Machine-learning estimates, not calculations

We ran ML-HSE06 on S in place of one C atom next to a H interstitial in 3C-SiC and found that its reaction energy gain for S_C(+2) + H_i(-1) → S_C–H_i(+1) is 1.44 eV.